Estimated by a model fitted to DFT

We ran ML-estimated DFT-HSE06 on the (O_i + Li_i) complex in wurtzite AlN and found that its binding energy (positive if they attract) (Li_i(+1) + O_i(0) → Li_i–O_i(+1)) is 0.61 eV.

We ran surrogate DFT-HSE06 on Ni on Ga's site next to interstitial Ni in wurtzite GaN (P63mc) (remark: shallow levels aren't counted) and found that its transition level above valence band (0/-1) is 2.37 eV.

We ran ML-estimated DFT-HSE06 on the (Sn_Zr + Ge_Zr) complex in baddeleyite (ZrO2) and found that its binding energy (positive if they attract) (Ge_Zr(-2) + Sn_Zr(0) → Ge_Zr–Sn_Zr(-2)) is 0.17 eV.

We ran surrogate DFT-HSE06 on the (V_Hf + Al_Hf) complex in HfO2 (Pca21) and found that its binding energy (positive if they attract) (Al_Hf(0) + v_Hf(0) → Al_Hf–v_Hf(0)) is 1.16 eV.